Y3Co2GeP3 (Cmcm, No. 63) was studied in ML-r2SCAN, where its permittivity at 633 nm (ε2) equals 14.3.
BaPd6Ge4 (P-6m2, No. 187) was studied in ML-r2SCAN, where its permittivity at 633 nm (ε2) equals 15.2.
Within ML-r2SCAN, Ti2Al3NiPt3 (Immm) is found to have a permittivity at 633 nm (ε2) of 22.9.
Within ML-r2SCAN, Ni2GaZn8 (C2/m, No. 12) is found to have a permittivity at 633 nm (ε2) of 26.4.